Crystal & Space group & Method & Result \\
\hline
ordered ZnSn$_{0.5}$Ge$_{0.5}$N$_{2}$ & No. 31 & ML-r2SCAN & hole Fröhlich coupling constant 1.00 \\
Ta$_{3}$Al$_{2}$P$_{4}$Ru$_{5}$ & No. 121 & ML-r2SCAN & density of states at the Fermi energy 0.377 per eV per atom \\
AgNi$_{3}$MgBa$_{3}$ & No. 166 & ML-r2SCAN & real relative permittivity (n² − k²) at 633 nm -0.7 \\
Ga$_{2}$Zn$_{3}$Ca$_{3}$ & No. 63 & ML-r2SCAN & DOS at the Fermi level 0.494 per eV per atom \\
MoYRa$_{2}$O$_{6}$ & No. 71 & ML-r²SCAN+U & density-of-states mass of conduction electrons 1.62 m₀ \\
La$_{14}$In$_{8}$Co$_{2}$Si$_{2}$Pt$_{3}$ & No. 65 & ML-r2SCAN & resistivity–mean free path product along the best axis 28.7 ×10⁻¹⁶ Ω m² \\
ZrInS$_{2}$ & No. 160 & ML-r2SCAN & interband part of Im ε(ω) at a photon energy of 0.75 eV 17.7 \\
In$_{2}$Pd$_{5}$Ti$_{4}$ & No. 12 & ML-r2SCAN & ρλ product along the least favorable axis 46.0 ×10⁻¹⁶ Ω m² \\